Surrogate-model predictions

Crystal, Case, Theory, Remark, Result
4H-SiC, one Ni atom in an interstitial position directly beside the Al-on-Si substitution, estimated HSE06, shallow levels aren't counted, +1/0 charge-state transition energy above the VBM 0.65 eV
monoclinic ZrO2, nearest-neighbour configuration of the Te-on-O substitution and Sb occupying one Zr site, surrogate HSE06, shallow levels aren't counted, ε(+5/+3) referenced to the valence band edge 0.93 eV